ML-r2SCAN on a learned potential's paths gives vacancy-mediated indium self-diffusion in InN in P6₃mc (ion charge: 3, path: the easiest) a diffusion barrier of 1.66 eV. ML-r2SCAN+rVV10 gives K2MnF8 in Pnma a shear modulus of 11.3 GPa. ML-r2SCAN predicts that the (221) face of Nb₆MnIn in Pm-3 has a specific surface energy of 2.32 J/m2. ML-HSE06 predicts that interstitial cesium in CsTl(SO₄)₂ in P-3 (remark: further charges may be stable) has a (0/+) defect level above the top of the valence band of 3.39 eV. ML-r2SCAN+rVV10 with HSE06 band edges predicts that hexagonal YCu₅(10-10)/hexagonal SrCuAs(10-10) (remark: this method failed a lab check) has an n-type barrier height of 0.62 eV. ML-r2SCAN+rVV10 predicts that C₂H₄F₂O₆Ge₂Se₂ in C2/c has an electron band mass of 1.97 mₑ. ML-r2SCAN+rVV10 predicts that fcc Co(100) grown on M'-GdTaO₄(010) (remark: this method failed a lab check) has an ideal work of separation (W_sep) of 1.02 J/m2. ML-r2SCAN+rVV10 predicts that RbZnScTe₃ in P1 has an electron band mass of 0.95 mₑ. ML-r2SCAN predicts that In₃Sr on an amorphous HfO₂ substrate, with 2 O/nm² at the interface (remark: a learned potential made the glass) has an ideal work of separation with unrelaxed surfaces of 2.27 J/m2. ML-HSE06 with spin–orbit coupling gives the interface of ZnO with In₀.₁₈₇₅Al₀.₈₁₂₅N, (0001) orientation, at the in-plane lattice constant of Al₀.₅Ga₀.₅N (remark: this method failed a lab check) a VBO (ZnO − In₀.₁₈₇₅Al₀.₈₁₂₅N) of 0.43 eV. ML-r2SCAN+rVV10 predicts that Ir(111) on NaTaO3(010) (orthorhombic perovskite structure) (remark: this method failed a lab check) has a separation work of 0.68 J/m2. ML-r2SCAN+rVV10 predicts that L12 CuAu₃(111) grown on pyrite-type PdAs₂(110) (remark: this method failed a lab check) has an ideal work of separation (W_sep) of 1.88 J/m2. ML-RPBE gives the (001) surface of YRuZn4 in Pmma an energy of hydrogen adsorption with the revised Perdew–Burke–Ernzerhof (RPBE) functional of -0.46 eV. ML-r2SCAN+rVV10 with HSE06 band edges predicts that a tetragonal AgAlS₂(101)/tetragonal XeF₂(101) heterostructure has a VBO (AgAlS₂ − XeF₂) of 1.65 eV. ML-r2SCAN predicts that the (010) face of Ti₂SeTl in Cmcm has a specific surface energy of 0.51 J/m2. ML-r2SCAN+rVV10 predicts that Pt10H10K2O8S2 in P21/c has a heat of formation of -0.71 eV per atom. ML-r2SCAN predicts that crystalline IrMo on amorphous HfO2 with 2 O/nm² between them (remark: a learned potential made the glass) has an ideal work of separation with unrelaxed surfaces of 2.91 J/m2. ML-r2SCAN predicts that NbMo₁₄Al in Cmmm has a Drude plasma frequency of 4.70 eV. ML-r2SCAN predicts that the (In_Bi + Bi_In) defect complex in In₂AlBi₃ in I-4m2 (charge: 0) has a total energy change on exchanging the positions of two nearby atoms of 0.57 eV. ML-r2SCAN+rVV10 predicts that the Pt(110)/single-layer PtTe₂ contact has a work of separation without relaxation of 2.17 J/m2. ML-r2SCAN+rVV10 predicts that tetragonal PbClF(001) grown on cubic MgS(100) (remark: this method failed a lab check) has an ideal work of separation (W_sep) of 0.46 J/m2. an ML model of the study of a defect (r2SCAN, against HSE06's band edges, with one trapped carrier's self-interaction removed) predicts that a niobium atom occupying a titanium lattice site in Ba₃SrTi₄O₁₂ in I4mm (remark: further charges may be stable) has a defect formation energy for a midgap Fermi level, minimized over the allowed atomic chemical potentials of -0.79 eV. ML-r2SCAN gives Au5Be4Cd in P4/mmm a shear modulus of 36.1 GPa. ML-r2SCAN gives Sr₂AgGe in Amm2 a bulk modulus B of 35.3 GPa.